{"compound": "V5Mo6Ti", "space_group": "Cmmm", "method": "ML-DFT-r2SCAN", "bare plasma frequency ωpl [eV]": 6.6}
{"compound": "rhombohedral Th6Tl3GaGe2Au7", "space_group": "#166", "method": "ML-DFT-r2SCAN", "bare plasma frequency ωpl [eV]": 2.3}
{"compound": "monoclinic intermetallic NbV3Cd4Au6", "space_group": "#12", "method": "ML-DFT-r2SCAN", "bare plasma frequency ωpl [eV]": 3.0}
{"compound": "tetragonal intermetallic Sr24Y16Zn10Cu5", "space_group": "#140", "method": "ML-DFT-r2SCAN", "bare plasma frequency ωpl [eV]": 1.3}
{"compound": "rhombohedral intermetallic Li4Mg7InNi12", "space_group": "#155", "method": "ML-DFT-r2SCAN", "bare plasma frequency ωpl [eV]": 4.2}
{"compound": "tetragonal intermetallic Tm2Cu2Rh", "space_group": "#127", "method": "ML-DFT-r2SCAN", "bare plasma frequency ωpl [eV]": 4.0}
{"compound": "cubic Ti3OBr3", "space_group": "#217", "method": "ML-DFT-r2SCAN", "bare plasma frequency ωpl [eV]": 1.0}
{"compound": "monoclinic ordered SnTe0.2S0.8", "space_group": "#12", "method": "ML-r2SCAN+rVV10", "bare plasma frequency ωpl [eV]": 1.0}
{"compound": "CaLaTa2Ga", "space_group": "Imm2", "method": "ML-DFT-r2SCAN", "bare plasma frequency ωpl [eV]": 3.2}
{"compound": "rhombohedral BaSrIn3Ga3Cu", "space_group": "#160", "method": "ML-DFT-r2SCAN", "bare plasma frequency ωpl [eV]": 4.1}
{"compound": "tetragonal intermetallic Zr2Re2Ga", "space_group": "#127", "method": "ML-DFT-r2SCAN", "bare plasma frequency ωpl [eV]": 3.5}
{"compound": "monoclinic Ca3Hf2GeAs6", "space_group": "#12", "method": "ML-DFT-r2SCAN", "bare plasma frequency ωpl [eV]": 2.1}
{"compound": "orthorhombic lanthanum nickel silicide LaNi2Si", "space_group": "#63", "method": "ML-DFT-r2SCAN", "bare plasma frequency ωpl [eV]": 3.9}
{"compound": "tetragonal intermetallic Ta3Ir4Sc", "space_group": "#123", "method": "ML-DFT-r2SCAN", "bare plasma frequency ωpl [eV]": 6.4}
{"compound": "rhombohedral zinc indium telluride Zn5InTe6", "space_group": "#160", "method": "ML-DFT-r2SCAN", "bare plasma frequency ωpl [eV]": 1.7}
{"compound": "orthorhombic intermetallic Co6IrPd3", "space_group": "#57", "method": "ML-DFT-r2SCAN", "bare plasma frequency ωpl [eV]": 4.7}
{"compound": "orthorhombic intermetallic MgIn8Cu4Ag3", "space_group": "#33", "method": "ML-DFT-r2SCAN", "bare plasma frequency ωpl [eV]": 5.9}
{"compound": "tetragonal intermetallic Y3Ni2Pt", "space_group": "#123", "method": "ML-DFT-r2SCAN", "bare plasma frequency ωpl [eV]": 5.6}
{"compound": "tetragonal lanthanum aluminum iridium boride La2Al3IrB4", "space_group": "#115", "method": "ML-DFT-r2SCAN", "bare plasma frequency ωpl [eV]": 3.2}
{"compound": "BaZr11", "space_group": "P6/mmm", "method": "ML-DFT-r2SCAN", "bare plasma frequency ωpl [eV]": 2.5}
{"compound": "trigonal ZrTa2Cr3Ni9Mo9", "space_group": "#157", "method": "ML-DFT-r2SCAN", "bare plasma frequency ωpl [eV]": 2.1}
{"compound": "orthorhombic intermetallic Mn3Fe5", "space_group": "#25", "method": "ML-DFT-r2SCAN", "bare plasma frequency ωpl [eV]": 3.4}
{"compound": "Ca4ZrPd5", "space_group": "Fmmm", "method": "ML-DFT-r2SCAN", "bare plasma frequency ωpl [eV]": 3.7}
{"compound": "Sc5Al2In3Ni5Ge10", "space_group": "P42/mmc", "method": "ML-DFT-r2SCAN", "bare plasma frequency ωpl [eV]": 3.0}
{"compound": "trigonal copper silver rhodium chloride CuAg3Rh2Cl12", "space_group": "#156", "method": "ML-r2SCAN+rVV10", "bare plasma frequency ωpl [eV]": 0.9}
{"compound": "orthorhombic V2CuNiRuPt9Au2", "space_group": "#47", "method": "ML-DFT-r2SCAN", "bare plasma frequency ωpl [eV]": 3.8}
{"compound": "tetragonal lanthanum nickel titanium antimonide La2Ni4TiSb3", "space_group": "#115", "method": "ML-DFT-r2SCAN", "bare plasma frequency ωpl [eV]": 2.1}
{"compound": "orthorhombic lanthanum iron rhodium oxide La4Fe9RhO2", "space_group": "#47", "method": "ML-DFT-r2SCAN", "bare plasma frequency ωpl [eV]": 2.0}
{"compound": "hexagonal intermetallic Zr5CoIn3", "space_group": "#193", "method": "ML-DFT-r2SCAN", "bare plasma frequency ωpl [eV]": 2.4}
{"compound": "monoclinic intermetallic Fe2WAl", "space_group": "#12", "method": "ML-DFT-r2SCAN", "bare plasma frequency ωpl [eV]": 2.8}
{"compound": "orthorhombic intermetallic Ga3Nb2Ir", "space_group": "#65", "method": "ML-DFT-r2SCAN", "bare plasma frequency ωpl [eV]": 4.4}
{"compound": "orthorhombic intermetallic Y6NiRu5", "space_group": "#71", "method": "ML-DFT-r2SCAN", "bare plasma frequency ωpl [eV]": 5.4}